Estimated by a model fitted to DFT

| formula | symmetry | system | functional | result |
|---|---|---|---|---|
| monoclinic HfO2 | - | Cd replacing a Hf atom beside Ba in place of one Hf atom | ML-HSE06 | pair binding energy at total charge +1 1.18 eV |
| wurtzite GaN | - | interstitial N beside Be at a Ga site | ML-estimated HSE06 | fixed-charge binding energy (q = +1) 2.21 eV |
| 4H-SiC | - | complex of oxygen on the silicon site and a Sn_C substitution | estimated HSE06 | reaction energy gain for O_Si(+1) + Sn_C(0) → O_Si–Sn_C(+1) 2.43 eV |
| alpha-Al2O3 | - | Be interstitial directly beside an interstitial Mn atom | ML-HSE06 | pair binding energy (Be_i(+2) + Mn_i(0) → Be_i–Mn_i(+2)) 0.75 eV |
| monoclinic ZrO2 | - | Cu_Zr-Ge_Zr pair | ML-estimated HSE06 | association energy for Cu_Zr(+1) + Ge_Zr(+1) → Cu_Zr–Ge_Zr(+2) 0.44 eV |
| 2H-AlN | - | substitutional sodium on the aluminum sublattice next to zinc in place of one aluminum atom | surrogate HSE06 | binding energy (positive if they attract) (Na_Al(0) + Zn_Al(0) → Na_Al–Zn_Al(0)) 0.52 eV |
| C | Fd-3m | one Be atom in place of a host C atom next to an interstitial Mn atom | estimated HSE06 | E_B (neutral) 7.68 eV |
| α-quartz SiO2 | - | extra Fe atom between lattice sites in the first coordination shell of an extra Na atom between lattice sites | estimated HSE06 | energy lowering upon pairing, Fe_i(+1) + Na_i(+1) → Fe_i–Na_i(+2) -1.05 eV |